Machine-learning estimates, not calculations

a tetragonal HfH2(101)/orthorhombic TiGe2(111) stack was studied in ML-estimated r2SCAN+rVV10, where its work of separation equals 2.03 J m-2.

a rhombohedral PdCoO2(01-12)/hexagonal PtSn(10-10) stack was studied in ML-estimated r2SCAN+rVV10, where its work of separation equals 1.42 J m-2.

Within ML-estimated r2SCAN+rVV10, a rhombohedral NiS(11-20)/cubic Cs2GeF6(111) stack (remark: this method failed a lab check: work of separation) is found to have a work of separation of 0.22 J m-2.

Within ML-estimated r2SCAN+rVV10, a rhombohedral La4Ti3O12(0001)/rhombohedral IrF3(0001) stack is found to have a work of separation of 2.14 J m-2.

Within ML-estimated r2SCAN+rVV10, a hexagonal Ti5Si3(10-10)/B2 VTc(110) stack is found to have a work of separation of 5.49 J m-2.

an orthorhombic Mo2C(010)/hexagonal LaZn5(0001) stack was studied in ML-estimated r2SCAN+rVV10, where its work of separation equals 3.3 J m-2.

I-42d ZnSnSb2(101) on I-42d CuAlS2(101) was studied in ML-estimated r2SCAN+rVV10, where its work of separation equals 0.59 J m-2.

P63/mmc Ti3SiC2(0001) on Pm-3m NdZn(111) was studied in ML-estimated r2SCAN+rVV10, where its work of separation equals 3.51 J m-2.